Estimates, from a fitted model

For each compound: ML-estimated band gap [eV]; ML-estimated formation enthalpy [eV/atom]; ML-estimated Young's modulus [GPa]; ML-estimated Debye temperature [K]; ML-estimated bulk modulus B [GPa]
Eu₂ZnGe₂Se₆O is 1.98 -1.31 52 210 42.3
EuAg₂SiS₄ is 2.27 -1.05 50 220 51
Dy₂.₉Tb₀.₁Al₀.₅GeS₇ is 2.49 -1.77 90 300 72
Pb₀.₉₃Cd₀.₀₇I₂ is 2.45 -0.60 19 100 15.3
Cd3DyS4Br is 2.51 -1.25 54 220 47.9
Ge0.92La2Se5Sn0.08 is 1.42 -1.58 64 230 52
AgNa2PO4 is 3.68 -2.07 54 340 60
K4Ag9(GeS3)4 is 2.27 -0.55 36 200 35.9
CdInAgSe₄ is 1.24 -0.48 37 170 37.9
CuNb2Se10P is 1.15 -0.51 37 190 27.0
Pr₃SnO₇ is 4.28 -3.25 180 420 152
Cs2ZnSi3S8 is 4.23 -1.17 29 220 20.9
Bi₀.₈Sb₁.₂Te₃ is 0.15 -0.13 49 160 38.6
C₁₈H₄₂Bi₂I₉N₂.₈₈Br₀.₁₂ (Pnma, no. 62) is 1.79 -0.10 13 170 10.1
Fe₂GeSe₄ is 0.58 -0.38 55 220 40.6
MoO1.9Se0.1 is 1.19 -1.99 220 530 211
NbSe₀.₂NO₀.₈ is 1.67 -1.72 270 520 243
SrGa4Se7 is 2.75 -1.04 55 230 40.4
K₂Co₃Si₃O₁₀ is 3.73 -2.40 90 430 67
Ta₁.₉Ir₀.₁O₅ (C2/c, no. 15) is 3.46 -2.95 190 380 171
RbDy2Ag3S5 is 2.33 -1.36 65 230 56
Rb₂CdSiS₄ is 3.45 -1.21 27 190 23.7
MoS₃.₈₈Se₀.₁₂W is 1.97 -0.93 100 290 55
MgY2S4 is 3.31 -2.18 65 310 70